Approximate values from a learned model for materials that may not exist (not calculations).

Sr3Mg3HfGe5O18 in P21/m, (011) surface | ML-DFT-r2SCAN | VBM depth below vacuum 5.9 eV
La–Ti–O glass (21 at.% La, 15.8 at.% Ti and 63.2 at.% O) | ML-DFT-r2SCAN (remark: a learned potential made the glass) | static relative permittivity εr 24
Bi2CoO6 in Pnnm, Co and Bi on each other's sites, charge: 0 | ML-r2SCAN+U | ΔE for site exchange of a nearby atom pair 1.4 eV
CaSr on amorphous Al2O3 | ML-DFT-r2SCAN (remark: a learned potential made the glass; this method failed a lab check) | eWF 3.3 eV